Estimates for ideal, clean interfaces

With ML-predicted r2SCAN+rVV10, we obtain for the cubic CoSi₂(110)/tetragonal Mo₂B(101) interface an ideal work of separation (W_sep) of 4.29 J/m2.
Calculations on the hexagonal Zr₅Al₃C(101̄0)/TiAl3-type NbGa₃(101) interface with ML-predicted r2SCAN+rVV10 yield an ideal work of separation (W_sep) of 3.34 J/m2.
With ML-predicted r2SCAN+rVV10, we obtain for the tetragonal Ta₂Si(211)/rhombohedral B₆As(101̄1) interface (remark: this method failed a lab check: work of separation) an ideal work of separation (W_sep) of 3.48 J/m2.
Calculations on the cubic YPt₃(100)/hexagonal TaB₂(101̄1) interface with ML-predicted r2SCAN+rVV10 yield an ideal work of separation (W_sep) of 3.93 J/m2.
With ML-predicted r2SCAN+rVV10, we obtain for the CsCl-type YbPd(110)/monoclinic MgV₂O₆(001) interface (remark: this method failed a lab check: work of separation) an ideal work of separation (W_sep) of 2.02 J/m2.
Calculations on the orthorhombic Nb₂B₃(010)/triclinic Ca₂V₂O₇(101) interface with ML-predicted r2SCAN+rVV10 (remark: this method failed a lab check: work of separation) yield an ideal work of separation (W_sep) of 1.74 J/m2.
Calculations on C2/c Nb2O5(100) on P63/mmc BaAgSb(0001) with ML-predicted r2SCAN+rVV10 yield an ideal work of separation (W_sep) of 0.77 J/m2.
With ML-predicted r2SCAN+rVV10, we obtain for the cubic Mo₃Si(100)/cubic TaN(100) interface an ideal work of separation (W_sep) of 3.31 J/m2.